V₂LaCsO₇ (P2/c, no. 13), at 300 K; ML-r2SCAN+U; lattice contribution to thermal conductivity in the isotopically pure limit: 1.10 W/m·K
KAg3Sn4Ge3Si3As12 (R3), temperature: 300; ML-r2SCAN+rVV10; isotropic average of the lattice thermal conductivity tensor at room temperature without isotopic disorder (phonon Boltzmann equation, r2SCAN meta-GGA): 0.81 W/m·K
BaRb₅FrSi₈O₂₀ (Pm, no. 6); ML-DFT (r2SCAN); isotropic average of the lattice thermal conductivity tensor at room temperature without isotopic disorder (phonon Boltzmann equation, r2SCAN meta-GGA): 0.71 W/m·K
GaZn₃TlO₆ (R3m, no. 160); ML-DFT (r2SCAN); isotropic average of the lattice thermal conductivity tensor at room temperature without isotopic disorder (phonon Boltzmann equation, r2SCAN meta-GGA): 16.6 W/m·K
SrLiSbS₃ (Fd-3m, no. 227), at 300 K; ML-r2SCAN+rVV10; lattice contribution to thermal conductivity in the isotopically pure limit: 1.21 W/m·K
SnMg₄O₅ (I4/m, no. 87); ML-DFT (r2SCAN); isotropic average of the lattice thermal conductivity tensor at room temperature without isotopic disorder (phonon Boltzmann equation, r2SCAN meta-GGA): 6.2 W/m·K
Rb2KBi2ScS6 (P-3m1), temperature: 300; ML-r2SCAN+rVV10; isotropic average of the lattice thermal conductivity tensor at room temperature without isotopic disorder (phonon Boltzmann equation, r2SCAN meta-GGA): 1.84 W/m·K
Cd₁₀Na₄Ba₅K₂As₁₂ (P2₁/m, no. 11); ML-r2SCAN+rVV10; isotropic average of the lattice thermal conductivity tensor at room temperature without isotopic disorder (phonon Boltzmann equation, r2SCAN meta-GGA): 0.96 W/m·K
Sn₇Ga₇Sr₉PH₈ (Cc, no. 9), at 300 K; ML-DFT (r2SCAN); lattice contribution to thermal conductivity in the isotopically pure limit: 1.67 W/m·K
Al₂MgSe₄ (I-4, no. 82), at 300 K; ML-DFT (r2SCAN); lattice contribution to thermal conductivity in the isotopically pure limit: 8.0 W/m·K
TlInSe₂ (thallium indium diselenide) (P6₃/mmc, no. 194), temperature: 300; ML-DFT (r2SCAN); isotropic average of the lattice thermal conductivity tensor at room temperature without isotopic disorder (phonon Boltzmann equation, r2SCAN meta-GGA): 0.92 W/m·K
VBiBaO₅ (P1, no. 1), at 300 K; ML-DFT (r2SCAN); lattice contribution to thermal conductivity in the isotopically pure limit: 1.30 W/m·K
Y₂S₃ (yttrium sulfide) (P2₁/m, no. 11), at 300 K; ML-DFT (r2SCAN); lattice contribution to thermal conductivity in the isotopically pure limit: 3.3 W/m·K
ordered BaTi₀.₅Zr₀.₅N₂ (P4mm, no. 99), at 300 K; ML-DFT (r2SCAN); lattice contribution to thermal conductivity in the isotopically pure limit: 6.3 W/m·K
ScIn4N5 (Pmc21), at 300 K; ML-DFT (r2SCAN); lattice contribution to thermal conductivity in the isotopically pure limit: 52 W/m·K
CuCaSrO₃ (C2/m, no. 12), at 300 K; ML-DFT (r2SCAN); lattice contribution to thermal conductivity in the isotopically pure limit: 6.7 W/m·K
ordered ScAl₀.₂₅Ga₀.₇₅O₃ (R3, no. 146), temperature: 300; ML-DFT (r2SCAN); isotropic average of the lattice thermal conductivity tensor at room temperature without isotopic disorder (phonon Boltzmann equation, r2SCAN meta-GGA): 8.2 W/m·K
CuBS2 (I-42d), at 300 K; ML-DFT (r2SCAN); lattice contribution to thermal conductivity in the isotopically pure limit: 11.6 W/m·K
ScSi₂O₆ (C2/c, no. 15), at 300 K; ML-DFT (r2SCAN); lattice contribution to thermal conductivity in the isotopically pure limit: 7.5 W/m·K
PI3 (R-3), at 300 K; ML-r2SCAN+rVV10; lattice contribution to thermal conductivity in the isotopically pure limit: 0.52 W/m·K
Pa₂SrO₆ (Immm, no. 71), at 300 K; ML-DFT (r2SCAN); lattice contribution to thermal conductivity in the isotopically pure limit: 7.7 W/m·K
Hg₂SrS₃ (Immm, no. 71), at 300 K; ML-DFT (r2SCAN); lattice contribution to thermal conductivity in the isotopically pure limit: 0.86 W/m·K
CaSrTeO₆ (P312, no. 149), at 300 K; ML-r2SCAN+U; lattice contribution to thermal conductivity in the isotopically pure limit: 4.8 W/m·K
SnSeTe (P3m1), at 300 K; ML-r2SCAN+rVV10; lattice contribution to thermal conductivity in the isotopically pure limit: 3.8 W/m·K
Y₂VO₈Nb (I-4m2, no. 119), at 300 K; ML-DFT (r2SCAN); lattice contribution to thermal conductivity in the isotopically pure limit: 6.5 W/m·K
FeGa₂S₄ (iron thiogallate) (P-42m, no. 111), at 300 K; ML-DFT (r2SCAN); lattice contribution to thermal conductivity in the isotopically pure limit: 16.9 W/m·K
In₄Y₃Li₃Se₉S₃ (P2₁/c, no. 14), at 300 K; ML-DFT (r2SCAN); lattice contribution to thermal conductivity in the isotopically pure limit: 1.20 W/m·K
MgCdBe2S4 (Pc); ML-DFT (r2SCAN); isotropic average of the lattice thermal conductivity tensor at room temperature without isotopic disorder (phonon Boltzmann equation, r2SCAN meta-GGA): 9.3 W/m·K
Sr₆CdHfAl₆O₁₈ (R-3, no. 148), at 300 K; ML-DFT (r2SCAN); lattice contribution to thermal conductivity in the isotopically pure limit: 1.58 W/m·K
Ba3Ga3NbGe2O14 (P321); ML-DFT (r2SCAN); isotropic average of the lattice thermal conductivity tensor at room temperature without isotopic disorder (phonon Boltzmann equation, r2SCAN meta-GGA): 2.83 W/m·K
Hf₃Ba₂O₈ (C2/m, no. 12), at 300 K; ML-DFT (r2SCAN); lattice contribution to thermal conductivity in the isotopically pure limit: 5.4 W/m·K
AlGdBa₂Se₅ (Cmc2₁, no. 36), at 300 K; ML-r2SCAN+rVV10; lattice contribution to thermal conductivity in the isotopically pure limit: 1.92 W/m·K